## V2HfS7 (Pa-3), v(V)⁰ center, V-rich
ML-r2SCAN results
ΔEf: 5.04 eV

## Pt6NiMg5 (Cmmm), V(Pt)⁰ center, Pt-rich
ML-r2SCAN results
ΔEf: 1.74 eV

## Nb2BS MAX phase, V(B)⁰ center, B-rich
ML-r2SCAN results
ΔEf: 1.85 eV

## Ag5CaSc4 (P4/mmm), V(Ca)⁰ center, Ca-rich
ML-r2SCAN results
ΔEf: 1.91 eV

## BeBiKF6 (P21/m), V(K)⁰ center, K-rich
ML-r2SCAN results
ΔEf: 6.94 eV

## Mo4CdS8 (P63/mmc), V(Mo)⁰ center, Mo-rich
ML-r2SCAN results
ΔEf: 5.19 eV

## Ca7Cd4Sb4Te5 (P-3m1), neutral Te vacancy, Te-rich
ML-r2SCAN+rVV10 results
ΔEf: 4.64 eV

## Mo7Ti (Im-3m), V(Ti)⁰ center, Ti-rich
ML-r2SCAN results
ΔEf: 4.09 eV

## Ti2NiPt2CuZn2 (P-4m2), neutral Cu vacancy, Cu-rich
ML-r2SCAN results
ΔEf: 0.40 eV

## Zn4As6ON12 (I-43m), V(As)⁰ center, As-rich
ML-r2SCAN results
ΔEf: 5.40 eV

## AlIr2La2 (Immm), V(La)⁰ center, La-rich
ML-r2SCAN results
ΔEf: 2.62 eV

## AlTa3O9 (P21/m), neutral Ta vacancy, Ta-rich
ML-r2SCAN results
ΔEf: 15.48 eV

## CoLa2CaO5 (Immm), V(O)⁰ center, O-rich
ML-r2SCAN+U results
ΔEf: 5.18 eV

## AlZrMn2 (I-4m2), V(Mn)⁰ center, Mn-rich
ML-r2SCAN results
ΔEf: 1.40 eV

## LaCsSe2 (R-3m), V(La)⁰ center, La-rich
ML-r2SCAN results
ΔEf: 9.11 eV

## GaTl5S4 (Pm), V(Ga)⁰ center, Ga-rich
ML-r2SCAN+rVV10 results
ΔEf: 2.95 eV

## Rh3SiN (Pm-3m), V(N)⁰ center, N-rich
ML-r2SCAN results
ΔEf: -0.50 eV

## Ca2TiO4 (R-3), neutral O vacancy, O-rich
ML-r2SCAN results
ΔEf: 6.41 eV

## Nb2TiO4 (P-1), V(O)⁰ center, O-rich
ML-r2SCAN results
ΔEf: 5.67 eV

## Hf2ScMgN4 (Imma), V(N)⁰ center, N-rich
ML-r2SCAN results
ΔEf: 4.52 eV

## TiSi2N4 (Pnma), V(Si)⁰ center, Si-rich
ML-r2SCAN results
ΔEf: 8.62 eV

## Zr6ON5 (P63/mcm), V(O)⁰ center, O-rich
ML-r2SCAN results
ΔEf: 5.01 eV

## Ti15PtS32 (Fmmm), V(S)⁰ center, S-rich
ML-r2SCAN results
ΔEf: 0.59 eV

## TaCaLiO4 (Imma), V(O)⁰ center, O-rich
ML-r2SCAN results
ΔEf: 6.54 eV

## Zn2NiO3 (Cc), V(Ni)⁰ center, Ni-rich
ML-r2SCAN results
ΔEf: 3.69 eV

## wadeite-type HfK2Si3O9, V(O)⁰ center, O-rich
ML-HSE06 results
ΔEf: 5.83 eV

## BeCaMg2Se4 (I-42m), V(Se)⁰ center, Se-rich
ML-r2SCAN results
ΔEf: 4.22 eV

## AuPdCaSr (F-43m), V(Ca)⁰ center, Ca-rich
ML-r2SCAN results
ΔEf: 2.19 eV

## SrGe4O9 (P321), V(Ge)⁰ center, Ge-rich
ML-r2SCAN results
ΔEf: 9.03 eV

## Y2NAu (P4/mmm), V(N)⁰ center, N-rich
ML-r2SCAN results
ΔEf: 3.75 eV

## Nb4CaO11 (P6322), V(Ca)⁰ center, Ca-rich
ML-r2SCAN results
ΔEf: 10.80 eV

## Bi4As2S9 (C2/c), V(S)⁰ center, S-rich
ML-r2SCAN+rVV10 results
ΔEf: 1.27 eV